Q: What does ML-r²SCAN+rVV10 on a learned potential's paths give for vacancy-mediated Se self-diffusion in Pt3 Se2 in Cmmm (path: the easiest)?
A: The migration barrier E_m is 1.89 eV.

Task: estimate the ML-r²SCAN+U on a learned potential's paths result for vacancy-mediated Gd self-diffusion in Fe1 Gd3 Na1 O5 in P1 (ion charge: 3, path: the easiest).
Answer: migration barrier E_m 2.31 eV

Task: estimate the ML-r²SCAN on a learned potential's paths result for vacancy-mediated Ca self-diffusion in Ca4 Eu1 Fe3 O10 in Cm (ion charge: 2, path: the easiest).
Answer: migration barrier E_m 0.99 eV

Task: estimate the ML-r²SCAN on a learned potential's paths result for Pb hopping between interstitial positions in ordered PbZr0.5Ti0.5O3 in I4mm (ion charge: 2, path: the easiest).
Answer: migration barrier E_m 0.01 eV

Task: estimate the ML-r²SCAN on a learned potential's paths result for vacancy-mediated N self-diffusion in N2 Sb1 Th2 in I4/mmm (path: the easiest).
Answer: migration barrier E_m 1.10 eV

Q: What does ML-r²SCAN on a learned potential's paths give for vacancy-mediated O self-diffusion in Mg1 O7 W2 in P21/m (ion charge: -2, path: the easiest)?
A: The migration barrier E_m is 0.84 eV.

Task: estimate the ML-HSE06 on a learned potential's paths result for vacancy-mediated Sm self-diffusion in C1 O2 S2 Sm2 in P-3m1 (ion charge: 3, path: the easiest).
Answer: migration barrier E_m 2.41 eV

Task: estimate the ML-r²SCAN on a learned potential's paths result for vacancy-mediated Sb self-diffusion in O9 Pb3 Sb4 in R3 (ion charge: 2, path: the easiest).
Answer: migration barrier E_m 0.97 eV

Task: estimate the ML-r²SCAN on a learned potential's paths result for Ba hopping between interstitial positions in Ba21 C7 Sc3 Si1 Sn7 in Pm-3m (path: the easiest).
Answer: migration barrier E_m 0.46 eV

Q: What does ML-r²SCAN on a learned potential's paths give for O migration by the vacancy mechanism in BeO in Fm-3m (charge: -2, path: the easiest)?
A: The migration barrier E_m is 2.15 eV.

Q: What does ML-r²SCAN on a learned potential's paths give for vacancy-mediated Al self-diffusion in Al4 C6 Ti3 in R-3m (path: the easiest)?
A: The migration barrier E_m is 1.16 eV.

Q: What does ML-r²SCAN on a learned potential's paths give for vacancy-mediated Se self-diffusion in As1 Sc3 Se2 in P1 (path: the easiest)?
A: The migration barrier E_m is 2.29 eV.

Q: What does ML-r²SCAN on a learned potential's paths give for Ti migration by the vacancy mechanism in Ti5Mn in Cmmm (path: the easiest)?
A: The migration barrier E_m is 0.49 eV.

Task: estimate the ML-r²SCAN+rVV10 on a learned potential's paths result for Ir migration by the vacancy mechanism in CuIrS2 in C2/m (charge: 2, path: the easiest).
Answer: migration barrier E_m 2.09 eV

Q: What does ML-r²SCAN on a learned potential's paths give for Ta hopping between interstitial positions in Li8 O6 Ta1 in P-1 (ion charge: 3, path: the easiest)?
A: The migration barrier E_m is 1.57 eV.

Q: What does ML-r²SCAN on a learned potential's paths give for vacancy-mediated O self-diffusion in C1 O2 in Pca21 (ion charge: -2, path: the easiest)?
A: The migration barrier E_m is 0.60 eV.

Task: estimate the ML-r²SCAN on a learned potential's paths result for vacancy-mediated Fr self-diffusion in Fr7 H1 O8 Pb4 in R3 (ion charge: 2, path: the easiest).
Answer: migration barrier E_m 0.51 eV

Task: estimate the ML-r²SCAN on a learned potential's paths result for vacancy-mediated F self-diffusion in Ca1 F8 K2 Th1 in I-4m2 (ion charge: 1, path: the easiest).
Answer: migration barrier E_m 0.26 eV

Q: What does ML-HSE06 on a learned potential's paths give for vacancy-mediated Co self-diffusion in ordered Rb0.4Na0.6Sr3CoO6 in R-3c (ion charge: 3, path: the easiest)?
A: The migration barrier E_m is 2.14 eV.

Task: estimate the ML-HSE06 on a learned potential's paths result for S hopping between interstitial positions in Be1 Cd1 S2 in Pmc21 (path: the easiest).
Answer: migration barrier E_m 0.57 eV

Task: estimate the ML-r²SCAN on a learned potential's paths result for Sc migration by the vacancy mechanism in LiScSi in F-43m (path: the easiest).
Answer: migration barrier E_m 1.03 eV

Task: estimate the ML-r²SCAN+U on a learned potential's paths result for vacancy-mediated O self-diffusion in Al1 Ni1 O6 Y2 in P21/c (ion charge: -2, path: the easiest).
Answer: migration barrier E_m 0.77 eV

Q: What does ML-r²SCAN on a learned potential's paths give for Ag hopping between interstitial positions in Ag2 O4 Ra1 in I41/a (ion charge: 2, path: the easiest)?
A: The migration barrier E_m is 0.49 eV.

Task: estimate the ML-r²SCAN on a learned potential's paths result for Si hopping between interstitial positions in Fe1 Si2 Y2 in P321 (path: the easiest).
Answer: migration barrier E_m 1.01 eV

Q: What does ML-r²SCAN on a learned potential's paths give for O migration by the vacancy mechanism in Nb3In3RhO12 in Ama2 (charge: -2, path: the easiest)?
A: The migration barrier E_m is 0.85 eV.

Task: estimate the ML-r²SCAN on a learned potential's paths result for O migration by the vacancy mechanism in SmCoAsO in P4/nmm (path: the easiest).
Answer: migration barrier E_m 1.60 eV

Q: What does ML-r²SCAN on a learned potential's paths give for S hopping between interstitial positions in ordered ZnSe0.25S0.75 in P-43m (path: the easiest)?
A: The migration barrier E_m is 0.52 eV.

Task: estimate the ML-HSE06 on a learned potential's paths result for Se hopping between interstitial positions in Al1 Cu1 Se4 Si1 in I-4 (path: the easiest).
Answer: migration barrier E_m 0.44 eV

Q: What does ML-r²SCAN on a learned potential's paths give for vacancy-mediated Bi self-diffusion in Bi16 N1 Sr6 in Im-3m (path: the easiest)?
A: The migration barrier E_m is 0.30 eV.

Q: What does ML-r²SCAN on a learned potential's paths give for vacancy-mediated In self-diffusion in Al1 In1 O3 in P63/mmc (ion charge: 3, path: the easiest)?
A: The migration barrier E_m is 2.49 eV.

Q: What does ML-r²SCAN on a learned potential's paths give for Cu migration by the interstitial mechanism in Cu2MgGeSe4 in Pmn21 (charge: 1, path: the easiest)?
A: The migration barrier E_m is 0.24 eV.

Q: What does ML-HSE06 on a learned potential's paths give for vacancy-mediated Ga self-diffusion in C3 Ga1 N1 Si3 in P63mc (ion charge: 3, path: the easiest)?
A: The migration barrier E_m is 2.29 eV.